Wherever a method is named below, the value is a machine-learned estimate of what it would give, not a calculation or measurement. Some random noise has been added.

Note on the Pb(111)/X1 oxyorthosilicate-structured La2SiO5(100) boundary decorated with 1/3 ML of Mn (remark: not checked against measurements): film-substrate work of separation (including relaxation, with the impurity remaining on the surface where it is more stable) with ML-predicted DFT (r2SCAN) is 0.4 J/m2.
Estimated relaxed work of separation (impurity left on the energetically preferred surface) for the Rh(111)/SiO2(101) (α-cristobalite type) interface after the addition of 7.3 Mg atoms per square nanometre (remark: this method failed a lab check: a work of adhesion's change between two substrates) (ML-predicted r2SCAN+rVV10): 1.18 J/m2.
For Ta(110) on fluorite-structured CaF2(111) with Si at a dose of 7.9e14 cm^-2 between them (remark: not checked against measurements), the ML-predicted DFT (r2SCAN) work of separation after relaxation is 0.3 J/m2.
For an overlayer of Ga(010) on fluorite-structured NiSi2(110) with S at a dose of 8.8e14 cm^-2 at the buried interface (remark: this method has passed no lab check, and failed one on pairs that react), the interfacial work of separation at the ML-predicted r2SCAN+rVV10 level of theory is 1.0 J/m2.
ML-predicted DFT (r2SCAN) interfacial work of separation for Fe(110) on rock salt-structured NaCl(110) with 7.6e14 atoms/cm² of N where the two meet (remark: not checked against measurements): 0.21 J/m2.
[ML-predicted DFT (r2SCAN)] The relaxed separation work for Ag(001) bonded to rock salt-structured TiN(001) with Cl at a coverage of 0.40 ML in between (remark: not checked against measurements) is 0.4 J/m2.
ML-predicted DFT (r2SCAN) puts the relaxed work of separation (cost per unit area of detaching the film, with the impurity on the more favourable face) for an overlayer of In(101) on tungsten carbide-structured MoC(10-11) with N at 2/3 monolayer coverage at the buried interface (remark: not checked against measurements) at 0.82 J/m2.
Question: For the Nb(110)/ilmenite-structured MgTiO3(10-14) interface with Mn at 13.3 atoms per nm² (remark: this method failed a lab check: a work of adhesion's change between two substrates), what is the interfacial work of separation in ML-predicted r2SCAN+rVV10? Answer: 2.1 J/m2.
Within ML-predicted DFT (r2SCAN), the interfacial work of separation for B-type pentoxide-structured Nb2O5(111) coated with Ru(0001), with 4.0 atoms/nm² of P at the boundary (remark: not checked against measurements) comes to 0.0 J/m2.
Within the ML-predicted r2SCAN+rVV10 approximation, the separation energy per unit area (after relaxation, impurity kept on the side that minimizes the energy) for the Pt(001)/matlockite-structured BiOCl(001) interface after the addition of 1.2e15 O atoms per square centimetre (remark: this method failed a lab check: a work of adhesion's change between two substrates) takes the value 0.41 J/m2.
Within the ML-predicted DFT (r2SCAN) approximation, the relaxed film-substrate work of separation for a film of Ir(001) on TiO2-terminated cubic perovskite-structured BaTiO3(001) with Zr at a dose of 3.2e14 cm^-2 at the interface (remark: not checked against measurements) takes the value 2.27 J/m2.
According to ML-predicted r2SCAN+rVV10, the relaxed work of separation (cost per unit area of detaching the film, with the impurity on the more favourable face) for an interface holding N at an areal density of 13.4 nm^-2 between Pd(001) and rock salt-structured NbN(001) (remark: this method has passed no lab check, and failed one on pairs that react) equals 1.54 J/m2.
For an interface holding a sheet density of 9.6e14 S atoms per cm² between Ru(0001) and rock salt-structured MgO(110) (remark: not checked against measurements), we find the ML-predicted DFT (r2SCAN) interfacial work of separation to be about 0.40 J/m2.
The work of separation after relaxation that ML-predicted r2SCAN+rVV10 assigns to Cu(001) on Al-terminated 211 MAX-structured V2AlC(0001) with Zr at an areal density of 12.9 nm^-2 between them (remark: this method has passed no lab check, and failed one on pairs that react) is about 3.82 J/m2.
